# Approximate values from a learned model for real and hypothetical materials

[ML-r2SCAN+rVV10 shifted to the HSE06 gap] C12H6N4O2Zn (Pc): birefringence at long wavelengths = 0.49
[ML-r2SCAN+rVV10 shifted to the HSE06 gap] Te12H9PO4 (P-1): birefringence at long wavelengths = 0.59
[ML-r2SCAN shifted to the HSE06 gap] Ag3Bi3TiS8 (R-3m): birefringence at long wavelengths = 0.53
[ML-r2SCAN shifted to the HSE06 gap] KAgHfS3 (P-1): birefringence at long wavelengths = 0.212
[ML-r2SCAN shifted to the HSE06 gap] Ca3CdON2 (P4/mmm): birefringence at long wavelengths = 0.40
[ML-r2SCAN shifted to the HSE06 gap] Ca5MgTa2Mo2N10 (P63/mmc): birefringence at long wavelengths = 0.50
[ML-r2SCAN+U+rVV10 shifted to the HSE06 gap] K2Co2NiCl8 (P-1): birefringence at long wavelengths = 0.032
[ML-r2SCAN shifted to the HSE06 gap] MgCa2O3 (Cc): birefringence at long wavelengths = 0.0131
[ML-r2SCAN+rVV10 shifted to the HSE06 gap] Eu2Ag3As3Br7 (R-3): birefringence at long wavelengths = 0.079
[ML-r2SCAN+rVV10 shifted to the HSE06 gap] Lu2SnO4 (R-3): birefringence at long wavelengths = 0.083
[ML-r2SCAN shifted to the HSE06 gap] Ca2AuAlS5 (Cmc21): birefringence at long wavelengths = 0.272
[ML-r2SCAN shifted to the HSE06 gap] H2Zr3OF12 (R-3m): birefringence at long wavelengths = 0.037
[ML-r2SCAN shifted to the HSE06 gap] ordered SrGeTe0.75S2.25 (C2/m): birefringence at long wavelengths = 0.151
[ML-r2SCAN+rVV10 shifted to the HSE06 gap] C7H3OClF2 (P-1): birefringence at long wavelengths = 0.49
[ML-r2SCAN shifted to the HSE06 gap] Ca2EuSbO6 (P21/m): birefringence at long wavelengths = 0.047
[ML-r2SCAN shifted to the HSE06 gap] ScGaSO6 (P-31c): birefringence at long wavelengths = 0.036
[ML-r2SCAN+rVV10 shifted to the HSE06 gap] Cs2SnI2Cl4 (I4/mmm): birefringence at long wavelengths = 0.144
[ML-r2SCAN shifted to the HSE06 gap] Rb2SrBeH6 (C2/m): birefringence at long wavelengths = 0.0138
[ML-r2SCAN shifted to the HSE06 gap] AgCd3PO6 (Cc): birefringence at long wavelengths = 0.031
[ML-r2SCAN+rVV10 shifted to the HSE06 gap] C18H8F16Br2N4 (P-1): birefringence at long wavelengths = 0.39
[ML-r2SCAN shifted to the HSE06 gap] PbCuTeO6 (C2): birefringence at long wavelengths = 0.163
[ML-r2SCAN+rVV10 shifted to the HSE06 gap] Sr3Te4 (C2/m): birefringence at long wavelengths = 0.40
[ML-r2SCAN+rVV10 shifted to the HSE06 gap] Ba2ScAlTe5 (Cmc21): birefringence at long wavelengths = 0.082
[ML-r2SCAN+rVV10 shifted to the HSE06 gap] BaFeSe3 (P21/c): birefringence at long wavelengths = 0.67
[ML-r2SCAN+U shifted to the HSE06 gap] FeAlCrF6 (P63/m): birefringence at long wavelengths = 0.0181
[ML-r2SCAN+rVV10 shifted to the HSE06 gap] AgGa5Te8 (C2): birefringence at long wavelengths = 0.042
[ML-r2SCAN+rVV10 shifted to the HSE06 gap] TeOBr4 (I4/m): birefringence at long wavelengths = 0.36
[ML-r2SCAN+rVV10 shifted to the HSE06 gap] ICl3F14 (P1): birefringence at long wavelengths = 0.124
[ML-r2SCAN+U shifted to the HSE06 gap] MnCr2O7 (P-1): birefringence at long wavelengths = 0.101
[ML-r2SCAN shifted to the HSE06 gap] Ra3Ni6Si4TeO20 (C2/m): birefringence at long wavelengths = 0.036
[ML-r2SCAN shifted to the HSE06 gap] Cu2AgNpO6 (C2/m): birefringence at long wavelengths = 0.54
[ML-r2SCAN shifted to the HSE06 gap] NaYTe2 (P212121): birefringence at long wavelengths = 0.087